Surrogate-model predictions (not calculations):

## a-Hf–Ti–Ta–O (19.1 at.% Hf, 11.5 at.% Ti, 2.3 at.% Ta and 67.1 at.% O)
ML-r²SCAN with HSE06's shift results
remark: a learned potential made the glass; this method failed a lab check
estimated Tauc gap: 4.27 eV

## a-Si–Ti–Zr–O (15 at.% Si, 11.7 at.% Ti, 6.7 at.% Zr and 66.7 at.% O)
ML-r²SCAN with HSE06's shift results
remark: a learned potential made the glass; this method failed a lab check
estimated Tauc gap: 4.51 eV

## a-SbSeS (atomic ratio Sb:Se:S = 25:47:28)
ML-r²SCAN with HSE06's shift results
remark: a learned potential made the glass; this method failed a lab check
estimated Tauc gap: 1.33 eV

## amorphous Te59Ti18Nb15Lu8 oxide
ML-r²SCAN with HSE06's shift results
remark: a learned potential made the glass; this method failed a lab check
estimated Tauc gap: 3.66 eV

## a-Hf–Al–O–N (27.9 at.% Hf, 12.5 at.% Al, 29.8 at.% O and 29.8 at.% N)
ML-r²SCAN with HSE06's shift results
remark: a learned potential made the glass; this method failed a lab check
estimated Tauc gap: 3.45 eV

## amorphous Ta82Sr11Mg7 oxide
ML-r²SCAN with HSE06's shift results
remark: a learned potential made the glass; this method failed a lab check
estimated Tauc gap: 4.72 eV

## amorphous Y45Zr27Hf28 oxide
ML-r²SCAN with HSE06's shift results
remark: a learned potential made the glass; this method failed a lab check
estimated Tauc gap: 5.33 eV

## a-Al–Ta–Sr–O–N (18.2 at.% Al, 12.4 at.% Ta, 8.1 at.% Sr, 50.8 at.% O and 10.4 at.% N)
ML-r²SCAN with HSE06's shift results
remark: a learned potential made the glass; this method failed a lab check
estimated Tauc gap: 4.28 eV

## a-SiS (atomic ratio Si:S = 48:52)
ML-r²SCAN with HSE06's shift results
remark: a learned potential made the glass; this method failed a lab check
estimated Tauc gap: 2.36 eV

## amorphous Te36Hf25Ca20Si19 oxide
ML-r²SCAN with HSE06's shift results
remark: a learned potential made the glass; this method failed a lab check
estimated Tauc gap: 4.10 eV

## a-Si–Ca–Y–O–N (26.7 at.% Si, 6.8 at.% Ca, 4.1 at.% Y, 54.3 at.% O and 8.1 at.% N)
ML-r²SCAN with HSE06's shift results
remark: a learned potential made the glass; this method failed a lab check
estimated Tauc gap: 5.76 eV

## a-Ge–Si–Zn–O (25.2 at.% Ge, 6.8 at.% Si, 2 at.% Zn and 66 at.% O)
ML-r²SCAN with HSE06's shift results
remark: a learned potential made the glass; this method failed a lab check
estimated Tauc gap: 4.90 eV

## amorphous Si83Y7N6W4 oxide
ML-r²SCAN with HSE06's shift results
remark: a learned potential made the glass; this method failed a lab check
estimated Tauc gap: 5.25 eV

## a-AsTeS (atomic ratio As:Te:S = 31:62:7)
ML-r²SCAN with HSE06's shift results
remark: a learned potential made the glass; this method failed a lab check
estimated Tauc gap: 0.69 eV

## a-Ta–Si–O (17.4 at.% Ta, 13.1 at.% Si and 69.6 at.% O)
ML-r²SCAN with HSE06's shift results
remark: a learned potential made the glass; this method failed a lab check
estimated Tauc gap: 5.01 eV

## amorphous Fe47Ti35Al18 oxide
ML-r²SCAN with HSE06's shift results
remark: a learned potential made the glass; this method failed a lab check
estimated Tauc gap: 4.00 eV